Machine-learning estimates, not calculations

We ran estimated HSE06 on the nearest-neighbour pair of As on the N sublattice and Cl at a site normally held by N in h-BN (remark: shallow levels aren't counted) and found that its (0/-1) level measured from the valence band maximum is 5.14 eV.
We ran estimated HSE06 on Cu on Hf's site next to Sc on Zr's site in HfZrO4 [Pc] (an ordered alloy) (remark: shallow levels aren't counted) and found that its -1/-2 level relative to the VBM is 1.36 eV.